Output of a DFT surrogate for known or invented materials (not simulated directly)

compound  symmetry  system  functional  remark  E_form at the VBM (q = -1) [eV]
RbNa₂P₃O₉  P-1, #2  point defect Ca_Na, at the chemical potential limit most favorable to the defect  ML-r2SCAN with HSE06 band edges  further charges may be stable  7.45
Tl₂CdGeS₄  Pmn2₁, #31  point defect Hᵢ, at the chemical potential limit most favorable to the defect  ML-r2SCAN with HSE06 band edges  further charges may be stable  2.70
Ge₂SiO₆  C2/c, #15  point defect F_O, at the chemical potential limit most favorable to the defect  ML-r2SCAN with HSE06 band edges  further charges may be stable  5.42
stannous sulfide (SnS)  Pnma, #62  point defect Va_Sn, at the chemical potential limit most favorable to the defect  ML-r2SCAN+rVV10 with HSE06 band edges  further charges may be stable  1.79
Mg₂Ge₃O₈  C2/m, #12  point defect B_O, at the chemical potential limit most favorable to the defect  ML-r2SCAN with HSE06 band edges  further charges may be stable  9.27
NbS₄  C2/c, #15  point defect F_S, at the chemical potential limit most favorable to the defect  ML-r2SCAN+rVV10 with HSE06 band edges  further charges may be stable  1.40
Ru₃Al₂Ge₃  P-1, #2  point defect Ni_Ge, at the chemical potential limit most favorable to the defect  ML-r2SCAN with HSE06 band edges  further charges may be stable  1.46
ordered CdSe₀.₇₅Te₀.₂₅  Pmn2₁, #31  point defect Seᵢ, at the chemical potential limit most favorable to the defect  ML-r2SCAN+rVV10 with HSE06 band edges  further charges may be stable  3.53